Task: estimate the ML model of a dielectric-dependent hybrid + spin-orbit coupling result for the PbHf0.25Ti0.75O3/YInO3 heterojunction, pseudomorphic on SrHfO3(001) (remark: this method failed a lab check).
Answer: hole barrier from the first layer into the second 0.9 eV

Q: What does an ML model of a dielectric-dependent hybrid + spin-orbit coupling give for the KTaO3/LaAlO3 heterojunction, pseudomorphic on CaTiO3(001) (remark: this method failed a lab check)?
A: The hole barrier from the first layer into the second is -0.2 eV.

Task: estimate the ML model of a dielectric-dependent hybrid + spin-orbit coupling result for β-AlGaO3/β-Al1.5In0.25Ga0.25O3 on β-Al0.75In0.5Ga0.75O3(010) (remark: this method failed a lab check).
Answer: hole barrier from the first layer into the second 0.2 eV

Task: estimate the ML model of a dielectric-dependent hybrid + spin-orbit coupling result for the β-Lu2O3/β-AlGaO3 heterojunction, pseudomorphic on β-Al0.75Ga1.25O3(001) (remark: this method failed a lab check).
Answer: hole barrier from the first layer into the second 0.8 eV